Surrogate-model predictions

crystal, functional, remark, interfacial work of separation [J/m2]
MoN(10-11) [P6_3mc] deposited on SrPd2(110) [Fd-3m], estimated r2SCAN+rVV10, -, 2.75
Y2BiO2(101) [I4/mmm] deposited on TiAl(110) [P4/mmm], estimated r2SCAN+rVV10, -, 1.47
Cu3Au(111) [Pm-3m] deposited on Mg(10-10) [P6_3/mmc], estimated r2SCAN+rVV10, -, 2.27
P63/mmc MoTe2(0001) on I41/amd TbAsO4(100), estimated r2SCAN+rVV10, -, 0.34
Na(111) [Im-3m] deposited on Li2Te(111) [Fm-3m], estimated r2SCAN+rVV10, this method failed a lab check: work of separation, 0.34
YPt2(111) [Fd-3m] deposited on Ta2N(0001) [P-31m], estimated r2SCAN+rVV10, -, 5.33
Tc(10-11) [P6_3/mmc] deposited on CdSe(10-10) [P6_3mc], estimated r2SCAN+rVV10, this method failed a lab check: work of separation, 1.75
ScPd3(110) [Pm-3m] deposited on Tm(10-10) [P6_3/mmc], estimated r2SCAN+rVV10, -, 4.02
CuAu(101) coating on HfO2(001) (baddeleyite type), estimated r2SCAN+rVV10, this method failed a lab check: a work of adhesion's change between two substrates, 1.05
Cu(110) [Fm-3m] deposited on HgPo(110) [Fm-3m], estimated r2SCAN+rVV10, -, 2.17
Rb3AuO(110) [Pm-3m] deposited on BaO2(001) [I4/mmm], estimated r2SCAN+rVV10, -, 0.51
P63/mmc Ti2GaN(0001) on Pm-3m LaPd3(100), estimated r2SCAN+rVV10, -, 4.71